Surrogate-model predictions for possibly hypothetical materials (not calculations):

Task: estimate the ML-r2SCAN result for KNa2Nb3O9 (C2).
Answer: bulk modulus 113 GPa

Task: estimate the ML-r2SCAN result for Lu3In on amorphous HfO2 with 4.5 O/nm² between them (remark: a learned potential made the glass).
Answer: unrelaxed work of separation 4.1 J/m²

Task: estimate the ML-r2SCAN result for LuZr₂As₃ (Fmmm).
Answer: energy of formation -1.4 eV per atom

Q: What does ML-r2SCAN give for ZnGa₂GeH₄ (I4̄2m)?
A: The static permittivity is 12.

Task: estimate the ML-r2SCAN result for the Cu₆MnWSe₈(001) surface (P4̄m2).
Answer: work function 4.9 eV

Task: estimate the ML-r2SCAN result for SmCuSn₂ (Cmmm).
Answer: energy of formation -0.5 eV per atom

Task: estimate the ML-r2SCAN result for SiO₂/HfO₂ (amorphous, oxide dipole layer with B/Ta = 50/50, B + Ta dose: 3.6×10¹⁴ atoms/cm²) (remark: a learned potential made the glass; this method failed a lab check; the HfO2 is largely crystalline).
Answer: threshold shift -0.22 V

Q: What does ML-r2SCAN give for GaSb(110) contacted by HfSn?
A: The interface energy is 0.5 J/m².